Estimates for ideal, clean interfaces

[ML-predicted r2SCAN+rVV10] Cr5B3(112) on top of cesium azide (100) (remark: this method failed a lab check: work of separation): work of separation = 1.3 J/m²
[ML-predicted r2SCAN+rVV10] P-6m2 GaSe(0001) on Pnma YCuS2(100): work of separation = 0.3 J/m²